Machine-learning estimates, not calculations

crystal	method	remark	work of separation [J/m²]
Pm-3n V3Si(110) on Fddd Sc2Se3(001)	estimated r2SCAN+rVV10	this method failed a lab check: work of separation	2.34
hexagonal Tm (10-11) on top of trigonal HfSe2 (0001)	estimated r2SCAN+rVV10	this method failed a lab check: work of separation	2.07
cubic TaC (100) on top of orthorhombic Na2PtO2 (010)	estimated r2SCAN+rVV10	this method failed a lab check: work of separation	1.51
orthorhombic HfSi (210) on top of cubic VN (100)	estimated r2SCAN+rVV10	-	2.04
orthorhombic TaB (010) on top of cubic NbC (100)	estimated r2SCAN+rVV10	-	6.18
cubic CoSi (110) on top of orthorhombic ThSe2 (101)	estimated r2SCAN+rVV10	this method failed a lab check: work of separation	0.87
cubic TaIr3 (100) on top of monoclinic CoGe (100)	estimated r2SCAN+rVV10	-	4.32
hexagonal RhTe (10-10) on top of tetragonal CuAl2 (211)	estimated r2SCAN+rVV10	-	1.84
Au (001) on a MgF2 (100) (rutile type) substrate	estimated r2SCAN+rVV10	this method failed a lab check: a work of adhesion's change between two substrates	0.36
hexagonal Ru (10-10) on top of hexagonal PrBr3 (10-11)	estimated r2SCAN+rVV10	this method failed a lab check: work of separation	0.94
hexagonal CdS (10-10) on top of orthorhombic Sr2Sn (101)	estimated r2SCAN+rVV10	-	1.39
Y (0001) on a Ti-ended Ti5Si3 (10−11) (Mn5Si3 type) substrate	estimated r2SCAN+rVV10	this method has passed no lab check, and failed one on pairs that react	2.84
tetragonal Nb5Si3 (110) on top of cubic Mo (110)	estimated r2SCAN+rVV10	-	4.81
Cmcm YSi(010) on Fm-3m Cu(111)	estimated r2SCAN+rVV10	-	2.39
hexagonal MoP (0001) on top of orthorhombic Si2N2O (100)	estimated r2SCAN+rVV10	this method failed a lab check: work of separation	3.21
Fm-3m TiN(100) on Pm-3m ZrRu(110)	estimated r2SCAN+rVV10	-	2.39